Surrogate-model predictions

At the ML-r2SCAN+rVV10 level, P6₃/mmc Zn(10-10) with a P6₃22 Ni₃N(0001) overlayer shows a work of separation per unit area of 3.8 J/m^2.
According to ML-r2SCAN+rVV10, Fm-3m SrCl₂(110) with a P6₃/mmc PdTe(10-10) overlayer (remark: this method failed a lab check: work of separation) has a work of separation per unit area of 0.29 J/m^2.
At the ML-r2SCAN+rVV10 level, Fm-3m Th(111) on I-42m Cu2ZnSiTe4(001) (remark: this method failed a lab check: work of separation) shows a work of separation per unit area of 1.64 J/m^2.
According to ML-r2SCAN+rVV10, Cu(111) on NaTaO3(120) (orthorhombic perovskite structure) (remark: this method failed a lab check: a work of adhesion's change between two substrates) has an interface separation energy of 0.74 J/m^2.
According to ML-r2SCAN+rVV10, Im-3m Fe(110) on Fm-3m Li2O(111) (remark: this method failed a lab check: work of separation) has a work of separation per unit area of 0.58 J/m^2.
According to ML-r2SCAN+rVV10, I4/mmm WSi2(110) on Fm-3m HoS(100) has a work of separation per unit area of 1.93 J/m^2.
According to ML-r2SCAN+rVV10, I-42m Cu₂ZnSiTe₄(110) with a Fm-3m CaS(100) overlayer has a work of separation per unit area of 0.54 J/m^2.
At the ML-r2SCAN+rVV10 level, Im-3m Li(100) on Fd-3m LaMg2(110) shows a work of separation per unit area of 1.28 J/m^2.
According to ML-r2SCAN+rVV10, Fm-3m YN(100) on C2/c BiVO4(010) has a work of separation per unit area of 1.41 J/m^2.
At the ML-r2SCAN+rVV10 level, Pm-3m SrMg(110) on Pm-3m BaSnO3(100) (remark: this method failed a lab check: work of separation) shows a work of separation per unit area of 2.48 J/m^2.
According to ML-r2SCAN+rVV10, I4₁/amd Zr₉S₂(001) with a Fm-3m Co(100) overlayer has a work of separation per unit area of 3.96 J/m^2.
At the ML-r2SCAN+rVV10 level, I-42d ZnSiAs₂(101) with a P4/mmm SrNb₄O₆(001) overlayer (remark: this method failed a lab check: work of separation) shows a work of separation per unit area of 0.92 J/m^2.
According to ML-r2SCAN+rVV10, F-43m ZnTe(110) with an I4/mmm Dy₂O₂Te(103) overlayer has a work of separation per unit area of 0.5 J/m^2.
At the ML-r2SCAN+rVV10 level, P6₃/mmc Tm(10-10) with a P4/nmm TaMoN(001) overlayer shows a work of separation per unit area of 2.51 J/m^2.
At the ML-r2SCAN+rVV10 level, P6/mmm LaGa2(10-11) on I41/amd Sn(110) shows a work of separation per unit area of 1.8 J/m^2.
At the ML-r2SCAN+rVV10 level, Cc Ga₂Se₃(010) with an I-42d ZnSnP₂(100) overlayer shows a work of separation per unit area of 0.73 J/m^2.
According to ML-r2SCAN+rVV10, Fd-3m Si(110) with an I-42m Cu₂HgGeS₄(110) overlayer has a work of separation per unit area of 1.9 J/m^2.
According to ML-r2SCAN+rVV10, Pm-3m LaAlO₃(100) with an I4₁/a BaWO₄(112) overlayer has a work of separation per unit area of 1.3 J/m^2.
According to ML-r2SCAN+rVV10, Pm-3m CsPbF₃(100) with a P6/mmm ThNi₂(0001) overlayer (remark: this method failed a lab check: work of separation) has a work of separation per unit area of 1.88 J/m^2.
According to ML-r2SCAN+rVV10, I4₁md TaAs(001) with a C2/m Hf₂Te(100) overlayer has a work of separation per unit area of 3.19 J/m^2.
At the ML-r2SCAN+rVV10 level, P63/mcm Zr5Si3(10-10) on Pnma LaLuO3(100) (remark: this method failed a lab check: work of separation) shows a work of separation per unit area of 2.21 J/m^2.
According to ML-r2SCAN+rVV10, F-43m CuI(110) with an I4₁/amd Sn(110) overlayer (remark: this method failed a lab check: work of separation) has a work of separation per unit area of 0.54 J/m^2.
At the ML-r2SCAN+rVV10 level, F-43m TbNiSb(110) with a C2/m TaTe₂(20-1) overlayer (remark: this method failed a lab check: work of separation) shows a work of separation per unit area of 1 J/m^2.
According to ML-r2SCAN+rVV10, R-3 MgPSe₃(0001) with a Pm-3m ScRh₃(111) overlayer (remark: this method failed a lab check: work of separation) has a work of separation per unit area of 1.76 J/m^2.